Estimated by a model fitted to DFT

Pnma MoGe2(101) on Fm-3m Cs2ZrCl6(100) | surrogate r²SCAN+rVV10 (remark: this method failed a lab check: work of separation) | work of separation 0.34 J/m²
monoclinic CuAl(10-1)/hexagonal TaSi₂(0001) | surrogate r²SCAN+rVV10 | work of separation 3.11 J/m²